These calculated values have been blurred a little, so none is exact

[approximate HSE06] monoclinic HfO2 [P21/c], V_Hf vacancy beside Zr substituting for Hf (remark: the host may rearrange around Zr_Hf–v_Hf(0); the host may rearrange around v_Hf(0)): binding energy (positive if they attract) (Zr_Hf(0) + v_Hf(0) → Zr_Hf–v_Hf(0)) = -0.12 eV
[approximate HSE06] SiC, interstitial Mn atoms in charge state +2, 3C, unpaired electrons: 5: migration barrier (in all three dimensions) = 2.2 eV
[approximate HSE06] wurtzite GaN [P63mc], interstitial N next to interstitial N: binding energy for N_i(+1) + N_i(+1) → N_i–N_i(+2) = 1.57 eV